Surrogate-model predictions

According to ML-estimated r2SCAN+rVV10, Ge₂As₂Te₅(0001) (P-3m1)/MgTi₂O₅(001) (Cmcm) has a work of separation W_sep of 0.3 J m⁻².

According to ML-estimated r2SCAN+rVV10, Cu(110) (Fm-3m)/BaSiN₂(010) (Cmce) (remark: this method failed a lab check: work of separation) has a work of separation W_sep of 0.6 J m⁻².

At the ML-estimated r2SCAN+rVV10 level, Tb₂O₂Te(101) (I4/mmm)/Bi₂O₂S(110) (Pnnm) shows a work of separation W_sep of 1.4 J m⁻².

At the ML-estimated r2SCAN+rVV10 level, PrCd(111) (Pm-3m)/Pt₂Ge₃(100) (Pnma) shows a work of separation W_sep of 3 J m⁻².

At the ML-estimated r2SCAN+rVV10 level, Ni₃Se₂(10-11) (R32)/Mo₂B(211) (I4/mcm) shows a work of separation W_sep of 2.6 J m⁻².

According to ML-estimated r2SCAN+rVV10, Fe(111) (Im-3m)/Mg(0001) (P6₃/mmc) has a work of separation W_sep of 2.5 J m⁻².

According to ML-estimated r2SCAN+rVV10, VIr₃(111) (Pm-3m)/InTaO₄(010) (P2/c) (remark: this method failed a lab check: work of separation) has a work of separation W_sep of 2 J m⁻².

At the ML-estimated r2SCAN+rVV10 level, YSb(100) (Fm-3m)/NaI(110) (Fm-3m) (remark: this method failed a lab check: work of separation) shows a work of separation W_sep of 0.3 J m⁻².

According to ML-estimated r2SCAN+rVV10, CuAu(101) on a delafossite-structured PtCoO₂(11−20) substrate (remark: this method has passed no lab check, and failed one on pairs that react) has a work of separation W_sep of 1.9 J m⁻².

At the ML-estimated r2SCAN+rVV10 level, Cs₂ZrCl₆(100) (Fm-3m)/CaWO₄(001) (I4₁/a) shows a work of separation W_sep of 0.2 J m⁻².

According to ML-estimated r2SCAN+rVV10, HfSi(110) (Pnma)/YF₃(111) (Pnma) (remark: this method failed a lab check: work of separation) has a work of separation W_sep of 1 J m⁻².

At the ML-estimated r2SCAN+rVV10 level, WSi₂(001) (I4/mmm)/KCl(100) (Fm-3m) (remark: this method failed a lab check: work of separation) shows a work of separation W_sep of 0.3 J m⁻².

According to ML-estimated r2SCAN+rVV10, Hf₂Si(101) (I4/mcm)/Cu₃Sn(001) (Pmmn) has a work of separation W_sep of 2.9 J m⁻².

According to ML-estimated r2SCAN+rVV10, Dy(10-10) (P6₃/mmc)/LaZn(110) (Pm-3m) has a work of separation W_sep of 1.9 J m⁻².

At the ML-estimated r2SCAN+rVV10 level, Pd₄Se(100) (P-42₁c)/Zr₂InN(0001) (P6₃/mmc) shows a work of separation W_sep of 4.8 J m⁻².

According to ML-estimated r2SCAN+rVV10, P4/nmm ZrSiSe(001) on P-3m1 SrZn2P2(0001) (remark: this method failed a lab check: work of separation) has a work of separation W_sep of 0.5 J m⁻².

According to ML-estimated r2SCAN+rVV10, Pm-3m TiRe(111) on P63/m Si3N4(10-10) (remark: this method failed a lab check: work of separation) has a work of separation W_sep of 3.5 J m⁻².

At the ML-estimated r2SCAN+rVV10 level, Pnnm Zr2Se(100) on R-3m Bi2Se3(0001) (remark: this method failed a lab check: work of separation) shows a work of separation W_sep of 1.3 J m⁻².

According to ML-estimated r2SCAN+rVV10, MoGe₂(100) (Pnma)/Li₂Te(110) (Fm-3m) (remark: this method failed a lab check: work of separation) has a work of separation W_sep of 0.7 J m⁻².

According to ML-estimated r2SCAN+rVV10, BaPd(010) (Cmcm)/Ag₂MoO₄(110) (Fd-3m) (remark: this method failed a lab check: work of separation) has a work of separation W_sep of 1.9 J m⁻².

According to ML-estimated r2SCAN+rVV10, ScS(100) (Fm-3m)/CaTiO₃(001) (Pnma) (remark: this method failed a lab check: work of separation) has a work of separation W_sep of 1.2 J m⁻².

At the ML-estimated r2SCAN+rVV10 level, Al(111) (Fm-3m)/Hf(10-11) (P6₃/mmc) shows a work of separation W_sep of 3.1 J m⁻².

According to ML-estimated r2SCAN+rVV10, SrS₂(100) (I4/mcm)/Cu₂ZnSiS₄(010) (Pmn2₁) has a work of separation W_sep of 1 J m⁻².

At the ML-estimated r2SCAN+rVV10 level, CoAl(110) on a V-ended 211 MAX-structured V₂AlC(0001) substrate (remark: this method has passed no lab check, and failed one on pairs that react) shows a work of separation W_sep of 4.9 J m⁻².

According to ML-estimated r2SCAN+rVV10, R-3m La2GeI2(0001) on Pnma BaI2(001) has a work of separation W_sep of 0.2 J m⁻².

According to ML-estimated r2SCAN+rVV10, Cd(0001) (P6₃/mmc)/TiGe₂(111) (Fddd) has a work of separation W_sep of 1 J m⁻².

According to ML-estimated r2SCAN+rVV10, Nb₄AlC₃(0001) (P6₃/mmc)/BaSnO₃(110) (Pm-3m) (remark: this method failed a lab check: work of separation) has a work of separation W_sep of 3.2 J m⁻².

At the ML-estimated r2SCAN+rVV10 level, NiSi₂(111) (Fm-3m)/K₂O(111) (Fm-3m) (remark: this method failed a lab check: work of separation) shows a work of separation W_sep of 0.6 J m⁻².

According to ML-estimated r2SCAN+rVV10, Nb₅B₆(010) (Cmmm)/AuZn(110) (Pm-3m) has a work of separation W_sep of 3.4 J m⁻².

At the ML-estimated r2SCAN+rVV10 level, Co₂Si(001) (Pnma)/PtGe₂(010) (Pnnm) shows a work of separation W_sep of 2.8 J m⁻².

At the ML-estimated r2SCAN+rVV10 level, SrTiO₃(110) (Pm-3m)/RbCl(100) (Fm-3m) shows a work of separation W_sep of 0.4 J m⁻².

According to ML-estimated r2SCAN+rVV10, CaZrO₃(010) (Pnma)/SiSe₂(110) (Ibam) has a work of separation W_sep of 0.4 J m⁻².